ML estimates for known or invented materials (not simulated directly).

With ML-r²SCAN, we obtain for CaPdHf [P-62m] a reflectance (dip in reflectance) of 38 %.

Calculations on CeAu2Ga8 [Immm] with ML-r²SCAN yield a reflectance (dip in reflectance) of 66 %.

Calculations on La2SnS [R-3m] with ML-r2SCAN+rVV10 yield a reflectance (dip in reflectance) of 33 %.

Calculations on Sc5Ir2 [C2/c] with ML-r²SCAN yield a reflectance (dip in reflectance) of 42 %.

With ML-r²SCAN, we obtain for Sr2ReAl4Ge3 [P-4m2] a reflectance (dip in reflectance) of 45 %.

Calculations on ScMg2Cu2Ge2 [R-3m] with ML-r²SCAN yield a reflectance (dip in reflectance) of 45 %.

Calculations on LaSr2CaPd [P4/mmm] with ML-r²SCAN yield a reflectance (dip in reflectance) of 40 %.

Calculations on AlCuGe [P-62m] with ML-r²SCAN yield a reflectance (dip in reflectance) of 64 %.

Calculations on Y5PS4 [Immm] with ML-r²SCAN yield a reflectance (dip in reflectance) of 7 %.

Calculations on Ta15Ni12Ir2Pt [Immm] with ML-r²SCAN yield a reflectance (dip in reflectance) of 50 %.

Calculations on La2AgSi3 [Fmmm] with ML-r²SCAN yield a reflectance (dip in reflectance) of 42 %.

Calculations on TmGa2Si2 [I4/mmm] with ML-r²SCAN yield a reflectance (dip in reflectance) of 59 %.